The numbers that follow are not calculations or measurements: all are machine-learned estimates of what the specified method would give. Some random noise has been added.

Note on a film of Zn(0001) on β-YF3-type YF3(010) with 1.1e15 Si atoms per square centimetre at the interface (remark: not checked against measurements): impurity-modified work of separation with ML-estimated r2SCAN is 0.3 J/m2.
ML-estimated r2SCAN+rVV10 predicts the relaxed separation work (lower of the values for leaving the impurity on the film or on the substrate) for the interface between Bi(0001) and tugarinovite-type MoO2(-101) containing F at 4.4 atoms per nm² (remark: this method has passed no lab check, and failed one on pairs that react) to be 0.4 J/m².
The ML-estimated r2SCAN prediction for the work of separation (relaxed, with the impurity staying on whichever surface gives the lower energy) of Au(001) deposited over F impurities at 1.1e15 cm⁻² on β-gallia-type Ga2O3(010) (remark: not checked against measurements) is 1.2 J/m2.
ML-estimated r2SCAN+rVV10 predicts the impurity-modified work of separation for an interface holding 2.7 N atoms per square nanometre between Sb(0001) and MgTiO3(10-14) (ilmenite structure) (remark: this method failed a lab check: a work of adhesion's change between two substrates) to be 0.5 J/m2.
System: a layer of Cd(0001) on a substrate of Al2O3(100) (β-gallia structure) with an amount of O equivalent to 0.31 ML sandwiched between them (remark: not checked against measurements); functional: ML-estimated r2SCAN; separation energy per unit area (after relaxation, impurity kept on the side that minimizes the energy): 0.7 J/m².
Next is Mo(110) deposited over 12.4 atoms of Al per square nanometre on X1 oxyorthosilicate-type La2SiO5(100) (remark: not checked against measurements), where ML-estimated r2SCAN puts the work of separation (relaxed separated slabs minus the joined interface, per unit area, with the impurity on its preferred side) at about 1.1 J/m2.
System: W(110) deposited over 3.7 S atoms per square nanometre on rock salt-type TaN(110) (remark: this method has passed no lab check, and failed one on pairs that react); functional: ML-estimated r2SCAN+rVV10; relaxed separation work: 2.3 J/m2.
In the ML-estimated r2SCAN+rVV10 description of Bi(0001) on molybdenum disilicide-type MoSi2(101) with 8.3 atoms of B per square nanometre trapped beneath the film (remark: this method has passed no lab check, and failed one on pairs that react), the relaxed work of adhesion is 0.60 J/m2.
Our ML-estimated r2SCAN+rVV10 estimate of the work of separation (relaxed, with the impurity staying on whichever surface gives the lower energy) for the Ag(001)/TaSi2(11-21) (C40 structure) junction incorporating H at an areal density of 9.6 nm^-2 (remark: this method has passed no lab check, and failed one on pairs that react) is 1.26 J/m2.
Here the relaxed interfacial work of separation for the Al(111)/TiSi-ended Ti5Si3(0001) (Mn5Si3 structure) junction incorporating Mn impurities at 6.3e14 cm⁻² (remark: not checked against measurements) is given by ML-estimated r2SCAN as 3.19 J/m².
In the case of the interface between Ni(001) and TiO2-ended BaTiO3(001) (cubic perovskite structure) containing a sheet density of 1.3e15 B atoms per cm² (remark: this method failed a lab check: a work of adhesion's change between two substrates), the relaxed interfacial work of separation from ML-estimated r2SCAN+rVV10 is about 2.7 J/m².
We report the ML-estimated r2SCAN+rVV10 relaxed film-substrate work of separation for Al-ended V2AlC(0001) (211 MAX structure) coated with Ca(111), with H at a coverage of 0.57 ML at the boundary (remark: this method has passed no lab check, and failed one on pairs that react) as 1.55 J/m².
In this work, the relaxed film-substrate work of separation for Si-ended FeSi-type CoSi(111) coated with NiAl(110), with 0.18 ML of Cl at the boundary (remark: this method has passed no lab check, and failed one on pairs that react) at the ML-estimated r2SCAN+rVV10 level is about 1.4 J/m².
Within the ML-estimated r2SCAN approximation, the work of separation (relaxed separated slabs minus the joined interface, per unit area, with the impurity on its preferred side) for In(101) on LiNbO3(11-20) (lithium niobate structure) with 8.6 atoms/nm² of S trapped beneath the film (remark: not checked against measurements) takes the value 0.5 J/m2.
The ML-estimated r2SCAN+rVV10 value of the interfacial work of separation for the Sb(0001)/Ta2Si(101) (CuAl2 structure) junction incorporating Cl at a dose of 6.1e14 cm^-2 (remark: this method has passed no lab check, and failed one on pairs that react) is 0.54 J/m².
This section concerns a layer of Ag(111) on a substrate of WB(112) (α-MoB structure) with 2.6 atoms of Cl per square nanometre sandwiched between them (remark: not checked against measurements), whose relaxed film-substrate work of separation in ML-estimated r2SCAN is 0.7 J/m2.
For reference, the ML-estimated r2SCAN+rVV10 work of separation (relaxed, with the impurity staying on whichever surface gives the lower energy) for Ru(0001) on fluorite-type CdF2(111) with F at a coverage of 1/2 ML where the two meet (remark: this method failed a lab check: a work of adhesion's change between two substrates) is about 1.4 J/m².
With ML-estimated r2SCAN+rVV10, the interfacial work of separation for Cu(001)/CoSi(110) (FeSi structure) with 11.1 F atoms per square nanometre between film and substrate (remark: this method has passed no lab check, and failed one on pairs that react) is 0.2 J/m².
